Surrogate-model predictions

[ML-predicted HSE06] 3C-SiC (F-43m), Ge on C's site next to O on C's site (remark: shallow levels aren't counted): ε(+2/+1) referenced to the valence band edge = 1.73 eV
[estimated HSE06] zinc-blende AlAs (F-43m), Mo_Al-Nb_Al complex: fixed-charge binding energy for Mo_Al(+1) + Nb_Al(0) → Mo_Al–Nb_Al(+1) = 0.36 eV
[ML-HSE06] α-Al2O3, P occupying one Al site and Zn on the Al sublattice side by side (remark: shallow levels aren't counted): +1/-1 thermodynamic level (from VBM) = 5.32 eV
[ML-predicted HSE06] wurtzite GaN, nearest-neighbor pair of a Zr atom occupying a Ga site and C replacing a N atom (remark: shallow levels aren't counted): energy of the +1/0 transition above the valence band top = 0.34 eV